Machine-learning estimates, not calculations

Compound; Space group; Case; Theory; Remark; Result
diamond; -; nearest-neighbor pair of a Ti_C substitution and a Mg_C substitution; estimated HSE06; shallow levels aren't counted; transition level above valence band (0/-1) 3.8 eV
β-Si3N4; -; interstitial H atom and Na occupying one Si site side by side; estimated HSE06; shallow levels aren't counted; transition level above valence band (0/-1) 1.44 eV
2H-AlN; -; complex of an interstitial C atom and the P-on-N substitution at nearest-neighbour separation; ML-estimated HSE06; shallow levels aren't counted; thermodynamic charge transition level (0/-1) from the valence band 3.85 eV
4H-SiC; -; As-on-C substitution directly beside the C vacancy; ML-estimated HSE06; shallow levels aren't counted; +1/0 charge-state transition energy above the VBM 2.1 eV
β-Ga2O3; -; S on O's site next to interstitial O; surrogate HSE06; shallow levels aren't counted; +4/+2 ionization level above the VBM 1.24 eV
rutile GeO2; P42/mnm; complex of a selenium atom occupying an oxygen site and a potassium atom at an interstitial site; surrogate HSE06; shallow levels aren't counted; +2/+1 level, VBM-referenced 0.63 eV
zinc-blende GaAs; -; carbon in place of one arsenic atom paired with a niobium atom occupying a gallium site; surrogate HSE06; shallow levels aren't counted; E(+1/0) − E_VBM 0.7 eV
2H-MoS2; P63/mmc; complex of As on the Mo site and a vacant Mo site; surrogate HSE06; shallow levels aren't counted; transition level above valence band (-1/-2) 0.88 eV
cubic Sc2O3; Ia-3; P on O's site next to Zr on Sc's site; ML-estimated HSE06; shallow levels aren't counted; transition level above valence band (0/-2) 5.31 eV
monoclinic ZrO2; -; complex of a fluorine atom occupying an oxygen site and gallium substituting for oxygen; estimated HSE06; shallow levels aren't counted; energy of the 0/-1 transition above the valence band top 3.87 eV
theta-Al2O3; -; single Sb atom replacing Al paired with a vacant O site at nearest-neighbour distance; ML-HSE06; shallow levels aren't counted; 0/-1 thermodynamic level (from VBM) 5.73 eV
rhombohedral perovskite LaAlO3; -; Ga_La-Fe_i pair; surrogate HSE06; shallow levels aren't counted; thermodynamic +4/+3 level above the valence band 0.62 eV